an ML model of a dielectric-dependent hybrid with spin–orbit coupling gives the β-Al₁.₅In₀.₂₅Ga₀.₂₅O₃/β-Al₀.₇₅Ga₁.₂₅O₃ heterojunction on β-Al₀.₅In₀.₂₅Ga₁.₂₅O₃(−201) (remark: this method failed a lab check) an electron barrier from the first layer into the second of -0.45 eV.
ML-r2SCAN meta-GGA gives Co₂IrTe (P4/mmm) a plasma frequency of 3.98 eV.